Surrogate-model predictions

Formula & Theory & Remark & Separation work [J/m²] \\
\hline
Fd-3m MgCu2(100) on Fm-3m Ir(100) & estimated r2SCAN+rVV10 & - & 4.49 \\
Fm-3m Ir(100) on Pnma TcP3(100) & estimated r2SCAN+rVV10 & this method failed a lab check: work of separation & 4.34 \\
BaAg5(0001) grown on CaMg2As2(0001) & estimated r2SCAN+rVV10 & this method failed a lab check: work of separation & 1.03 \\
Fm-3m SnTe(100) on P-4m2 InGaSb2(001) [zincblende (100)] & estimated r2SCAN+rVV10 & - & 0.75 \\
AgGaSe2(101) grown on KErS2(0001) & estimated r2SCAN+rVV10 & - & 0.31 \\
ZnRh2O4(110) grown on ZnTe(100) & estimated r2SCAN+rVV10 & - & 1.72 \\
YH2(111) grown on Pd2B(010) & estimated r2SCAN+rVV10 & - & 2.27 \\
LaPd3(100) grown on Ti5Si4(001) & estimated r2SCAN+rVV10 & - & 4.11 \\